# Surrogate-model predictions for real and hypothetical materials

ML-RPBE run on (10-14)-oriented YCu₁₀O₇ surface (space group R-3c, No. 167) finished: carbon adsorption energy calculated with the RPBE functional = 3.45 eV
ML-RPBE run on (001)-oriented Fe₆Ge₅ surface (space group C2/m, No. 12) finished: RPBE adsorption energy of CO = -1.45 eV
ML-RPBE run on (100)-oriented Mg₉In₃B₂Pt₁₂W₂ surface (space group I4/mmm, No. 139) finished: hydrogen adsorption energy calculated with the RPBE functional = -0.51 eV
ML-RPBE run on (11-20)-oriented CuMgPtZn₃ surface (space group P6₃mc, No. 186) finished: carbon adsorption energy calculated with the RPBE functional = 3.54 eV
ML-RPBE run on CuCrW2O8 (space group Cmmm), (010) surface finished: RPBE adsorption energy of OH = 0.34 eV
ML-r2SCAN meta-GGA run on (001)-oriented Nb₃Ag₂Tl₂ surface (space group P2/m, No. 10) finished: OOH adsorption energy using the regularized-restored SCAN (r²SCAN) functional = 3.86 eV
ML-BEEF-vdW, on RPBE's structures run on (110)-oriented VSn₂ surface (space group I4/mmm, No. 139) finished: adsorption energy ΔE_H calculated with the BEEF-vdW functional = -0.16 eV
ML-BEEF-vdW, on RPBE's structures run on (40-1)-oriented YAl₄Cu₈P₆Rh₃ surface (space group C2/m, No. 12) finished: adsorption energy ΔE_S calculated with the BEEF-vdW functional = -1.36 eV